Estimated by a model fitted to DFT

crystal & symmetry & case & method & remark & result \\
\hline
α-quartz SiO2 & P3221 & Al on Si's site next to Y on Si's site & estimated HSE06 & shallow levels aren't counted & transition level above valence band (-1/-2) 3.71 eV \\
tetragonal SrTiO3 & - & arsenic atom occupying a strontium site next to substitutional nitrogen on the oxygen sublattice & surrogate HSE06 & shallow levels aren't counted & location of ε(+8/+7) above the valence band edge 0.97 eV \\